Estimates, from a fitted model

For each compound: ML-estimated energy of formation [eV/atom]; ML-estimated average atomic volume [Å³ per atom]
ThOF (R-3m) = -3.94, 15.7
Sr4La2UO10 = -3.46, 16.6
PuFe2PO7 = -2.50, 12.0
UMg3 = 0.04, 24
La2Th3As2P4 = -1.63, 26
UIn2 (P6/mmm) = -0.22, 25
YTh3SbP4 = -1.53, 24
Y2.92Th0.08Fe5O12 = -2.60, 11.9
PuSi3 = -0.48, 16.9
U5Sn3 = -0.29, 26
NdPo = -1.51, 33
U0.2Ti2.8O6 = -3.30, 10.9
UCo3 = -0.16, 13.5
Ga5Li2Th = -0.45, 18.2
Ir51Th14 = -0.64, 17.8
Th2Ga0.07Al0.93H2.3 = -0.54, 17.5
ThPd2 = -0.93, 20
PuTe2 = -1.22, 29
Na2S4U = -1.45, 24
U0.71Ti2.29O6 = -3.39, 11.7
Li8U2PbO12 = -2.52, 10.8
RbU2O4H5 (Cmcm) = -1.77, 13.1
UCuO6 = -1.79, 15.9
Np2Te5 = -1.01, 29